According to ML-r2SCAN, BrO4Pr (space group I4_1/amd) (at 300 kelvin) has an isotopically pure lattice thermal conductivity of 4.5 W/mK. At the ML-r²SCAN+rVV10 level, BaTe2Tl2 (space group R-3m) shows an average LTC at 300 K excluding isotope scattering, from r2SCAN Boltzmann transport calculations of 0.97 W/mK. At the ML-r2SCAN level, Cu2MgSSe3Si (space group Cm) (at 300 kelvin) shows an isotopically pure lattice thermal conductivity of 4.6 W/mK. According to ML-r²SCAN+rVV10, Ag2CdGeS4 (space group I-4) has an average LTC at 300 K excluding isotope scattering, from r2SCAN Boltzmann transport calculations of 0.46 W/mK. At the ML-r2SCAN level, N4OSi3Zn (space group Pnma) (at 300 kelvin) shows an isotopically pure lattice thermal conductivity of 23.8 W/mK. At the ML-r2SCAN level, Ca2NbN3 (space group C2/c) shows an average LTC at 300 K excluding isotope scattering, from r2SCAN Boltzmann transport calculations of 5.2 W/mK. According to ML-r2SCAN, BaMgO5Y2 (space group Pnma) has an average LTC at 300 K excluding isotope scattering, from r2SCAN Boltzmann transport calculations of 4.0 W/mK. At the ML-r2SCAN level, LaNaPb4S6 (space group I4_1/amd) (temperature: 300) shows an average LTC at 300 K excluding isotope scattering, from r2SCAN Boltzmann transport calculations of 1.32 W/mK. At the ML-r²SCAN+rVV10 level, MoSSe3W (space group P-6m2) (at 300 kelvin) shows an isotopically pure lattice thermal conductivity of 55 W/mK. At the ML-r²SCAN+rVV10 level, AgCl3CsIZn (space group Pmn2_1) (at 300 kelvin) shows an isotopically pure lattice thermal conductivity of 0.288 W/mK. According to ML-r2SCAN, Ba4Ra2Mg3O9 (space group P4/mnc) (at 300 K) has an isotopically pure lattice thermal conductivity of 1.94 W/mK. At the ML-r²SCAN+rVV10 level, BiGaS5Ti (space group Pna2_1) (at 300 kelvin) shows an isotopically pure lattice thermal conductivity of 1.40 W/mK. According to ML-r2SCAN, MnAlBi6PS13 (space group P-1) (at 300 K) has an isotopically pure lattice thermal conductivity of 0.74 W/mK. At the ML-r²SCAN+U+rVV10 level, Fr2Ti7Fe2Br22 (space group I41/amd) (at 300 K) shows an isotopically pure lattice thermal conductivity of 0.59 W/mK. According to ML-r2SCAN, ZnGa2O4 (zinc gallate) (space group Ama2) (at 300 kelvin) has an isotopically pure lattice thermal conductivity of 11.7 W/mK. According to ML-r²SCAN+rVV10, GdOBr (space group P4/nmm) has an average LTC at 300 K excluding isotope scattering, from r2SCAN Boltzmann transport calculations of 6.4 W/mK. According to ML-r²SCAN+rVV10, CdLu2O4 (space group Fd-3m) has an average LTC at 300 K excluding isotope scattering, from r2SCAN Boltzmann transport calculations of 13.1 W/mK. At the ML-r²SCAN+rVV10 level, HgK2Se4Sn (space group I-42m) shows an average LTC at 300 K excluding isotope scattering, from r2SCAN Boltzmann transport calculations of 0.86 W/mK. According to ML-r2SCAN, Sr3In(BO3)3 (space group Amm2) (at 300 K) has an isotopically pure lattice thermal conductivity of 1.86 W/mK. At the ML-r²SCAN+U level, Ag2NbO6Ta (space group C2/m) (at 300 kelvin) shows an isotopically pure lattice thermal conductivity of 1.99 W/mK. At the ML-r2SCAN level, Al3C3N5Sb4Y2 (space group I-4) shows an average LTC at 300 K excluding isotope scattering, from r2SCAN Boltzmann transport calculations of 6.6 W/mK. At the ML-r2SCAN level, HfSe9Si2Sr3 (space group Aea2) (at 300 kelvin) shows an isotopically pure lattice thermal conductivity of 0.50 W/mK. At the ML-r2SCAN level, Ge3O9SnZn (space group C2/c) (at 300 kelvin) shows an isotopically pure lattice thermal conductivity of 7.9 W/mK. According to ML-r²SCAN+rVV10, I2OTa (space group C2) (at 300 kelvin) has an isotopically pure lattice thermal conductivity of 8.9 W/mK.